Within ML-r2SCAN, BGa$_{3}$Ge$_{3}$H$_{4}$Na$_{4}$O$_{12}$ sodalite (T/K = 300) is found to have an isotopically pure lattice thermal conductivity of 3 W/(m K).

GaHO$_{5}$S [C2/c, monoclinic] (T/K = 300) was studied in ML-r2SCAN, where its isotopically pure lattice thermal conductivity equals 4 W/(m K).

Within ML-r2SCAN, ThSiC2 [I-42d] (at 300 K) is found to have an isotopically pure lattice thermal conductivity of 9 W/(m K).

CdO$_{6}$SnTe [P312, trigonal] (T/K = 300) was studied in ML-r2SCAN, where its isotopically pure lattice thermal conductivity equals 7 W/(m K).

CaMoO$_{4}$ [P2/c, monoclinic] (T/K = 300) was studied in ML-r2SCAN, where its isotopically pure lattice thermal conductivity equals 2.7 W/(m K).

Within ML-r2SCAN, Mg2Ta2O7 [P21] (temperature: 300) is found to have a mean lattice thermal conductivity with one isotope of each element at 300 K by the Boltzmann equation in r2SCAN of 4 W/(m K).

O$_{3}$SnTi [R$\bar{3}$, rhombohedral] (T/K = 300) was studied in ML-r2SCAN+rVV10, where its isotopically pure lattice thermal conductivity equals 10 W/(m K).

In$_{2}$P$_{2}$Sr [R$\bar{3}$m, rhombohedral] (T/K = 300) was studied in ML-r2SCAN, where its isotopically pure lattice thermal conductivity equals 9 W/(m K).